According to ML-HSE06, O_F in BaMgF₄ (Cmc2₁) (remark: further charges may be stable) has a (0/+1) defect level above the top of the valence band of 1.91 eV. According to ML-r²SCAN, SrCaCuS₃ (Cmcm) has a bulk resistivity at room temperature of 86 uOhm cm.